Estimates, from a fitted model

For each compound: ML-estimated band gap [eV]; ML-estimated Young's modulus [gigapascals]
Hg3Te1.8O0.2Cl2 | 2.51 26.2
VFeMo0.01W0.99O7 | 2.23 84
Ca0.01Cd0.99O | 2.51 128
Ti2Tm3Eu6P6Cl10 | 0.91 60
SrHgS2 | 2.17 50
ZnTiEu2O6 | 2.91 186
CaZnBi2SO8 | 3.42 78
Sb12SO33 | 3.60 146
Ga3CuAs2Se2 | 1.22 91
AgSc2CsSe4 | 1.40 63
Tl2Zn2CdGeTe6 | 0.99 34.4
YbSb2S3.97Se0.03 | 1.07 46.2
Mn4Sr2O9F2 | 1.62 143
SiGe2 | 1.01 134
WS0.34Se1.66 [P6_3/mmc] | 1.73 90
Hg7InTe6Cl5 | 2.07 27.8
Li0.75Cu2.2SbSe4 | 0.79 47.8
Cs2Cd0.09Hg2.91Ge2S8 | 2.79 30.1
Sm2PbO4 | 3.30 103
Nb2Tl4S4.4Te6.6 [P-1] | 1.00 26.7
YbV2Bi0.9In0.1O8 [I4_1/amd] | 2.80 120
Cs2RuCl6 | 1.66 15.5
InGaBa6S19Sb4 | 2.13 44.2
Ca2CdS0.1Te0.9O6 [P21/c] | 3.96 146
KB3V2S10 | 1.55 33.8
Al0.3Y0.7N | 2.88 212
In0.69Ga1.31Se3 | 2.21 51
MoCaMg2O6 | 3.12 178
Ag9Cu3Cs3As4S19 | 1.80 39.1
HgIn2Sb2Se7 | 1.36 36.0
BiFe0.99Mn0.01O3 | 2.23 107
Ba2YIn0.92Te5Sb0.08 | 1.32 42.8